These calculated values have been blurred a little, so none is exact

tetragonal O2Sn in P4_2/mnm, #136, interstitial Ru (Ru_i) diffusion, rutile, +3 charge state, unpaired electrons: 1; approximate r2SCAN (remark: r2SCAN's barrier changed by -0.32 eV from the smaller supercell to the larger, so it may not be converged in the cell's size; If the spin changes on the way, to 3 unpaired electrons, the barrier in r2SCAN could be as low as 1.95 eV; If the spin changes on the way, to 3 unpaired electrons, the barrier in HSE06 could be as low as 2.03 eV); migration energy (Em) parallel to [1 -1 0] 2.41 eV
4H-CSi in P6_3mc, #186, F-P pair (F_C–P_Si); approximate HSE06; pairing energy (neutral pair from neutral constituents, > 0 is attractive) 1.16 eV